Ga$_{4}$HgP$_{4}$S(11-20) surface in R3m / ML-r²SCAN / predicted surface electronic gap: 1.35 eV
AgAu$_{7}$ in I4/mmm / ML-r²SCAN / cohesive energy (E$_{coh}$): 3.40 eV/atom
Pmmn Cu3Al(100) on Pm-3m Sr3BiN(110) / ML-r2SCAN+rVV10 / interface dipole: 3.05 eV
CsKSnS3 in C2/m / ML-HSE06 / predicted E$_{g}$^dir (with SOC): 3.43 eV
Y3CoB7 in Cmcm / ML-r²SCAN / bulk modulus (K): 165 GPa
BaSbS$_{2}$Br(001) surface in Cmcm / ML-r²SCAN / tensile surface stress τ averaged over in-plane directions: 0.13 N/m
Co3MnSe4 in P-43m / ML-HSE06 / electronic polarizability volume: 28.1 Å³ per formula unit
La3TiP4 in Cmmm / ML-r²SCAN / cohesive energy including spin-orbit coupling: 5.34 eV/atom